{"compound": "NiPt on a-ZrO2, with 4.5 interfacial O atoms per nm²", "method": "ML-DFT (r2SCAN)", "remark": "a learned potential made the glass; this method failed a lab check", "eWF [eV]": 5.5}
{"compound": "AlFe2Ga(001) surface", "space_group": "P4/mmm", "method": "ML-RPBE", "H adsorption energy (RPBE) [eV]": -0.3}
{"compound": "GaNbO6Zr", "space_group": "P4_2nm", "method": "ML-DFT (r2SCAN)", "incompressibility [GPa]": 218}
{"compound": "a-Y2O3 deposited on InAlAs2", "method": "ML-r2SCAN with hybrid band edges", "remark": "a learned potential made the glass; this method failed a lab check", "ΔE_c (insulator relative to the semiconductor) [eV]": 1.6}
{"compound": "P4/nmm BaZrN2(001) on P63/mmc MoTe2(0001)", "method": "ML-r2SCAN+rVV10 with HSE06 band edges", "ΔE_v (film relative to the substrate) [eV]": 0.6}
{"compound": "GePdReY5", "space_group": "P1", "method": "ML-DFT (r2SCAN)", "ΔH_f [eV/atom]": -0.5}
{"compound": "Ca2IrMgO6", "space_group": "P-3m1", "method": "ML-DFT (r2SCAN)", "G-modulus [GPa]": 60}
{"compound": "Pm-3m BaZrO3(110) on R-3m Ca2PI(10-14)", "method": "ML-r2SCAN+rVV10 with HSE06 band edges", "ΔE_v (film relative to the substrate) [eV]": -3.0}
{"compound": "CrLiNa3O6Sb(100) surface", "space_group": "C2", "system": "from the bulk band edges", "method": "ML-hybrid DFT (HSE06)", "VBM depth below vacuum [eV]": 4.5}
{"compound": "Pt3CuZn8", "space_group": "R-3", "system": "(10-11) surface", "method": "ML-r2SCAN+rVV10", "surface energy σ [J/m2]": 1.5}
{"compound": "CaGe2IrMn", "space_group": "R-3m", "method": "ML-DFT (r2SCAN)", "free-carrier plasma frequency [eV]": 3.0}
{"compound": "B4Ca2PtRh4", "space_group": "Fmmm", "method": "ML-DFT (r2SCAN)", "ΔH_f [eV/atom]": -0.7}
{"compound": "cubic Cu (100) contact on cubic CeO2 (111)", "method": "ML-r2SCAN+rVV10 with HSE06 band edges", "remark": "this method failed a lab check", "Schottky barrier to the conduction band [eV]": 0.7}
{"compound": "Cu2O8Si3", "space_group": "C2/m", "method": "ML-r2SCAN and HSE06", "static k value": 10}
{"compound": "orthorhombic Ru2Si (010) contact on trigonal Pr2O2S (01-11)", "method": "ML-r2SCAN+rVV10 with HSE06 band edges", "remark": "this method failed a lab check; 4f levels left out", "Schottky barrier to the conduction band [eV]": 1.4}
{"compound": "amorphous Li0.4Ti0.31Si0.29O1.4", "method": "ML-r2SCAN+rVV10", "remark": "a learned potential made the glass", "ρ [g/cm3]": 2.9}